# ML estimates for materials that may not exist (not first-principles results)

[ML-DFT-r2SCAN] ZnCo3 (space group #221): net spin moment = 1.328 μ_B/atom
[ML-r²SCAN+rVV10] Ga2SrO4 (space group #182): net spin moment = 0.000 μ_B/atom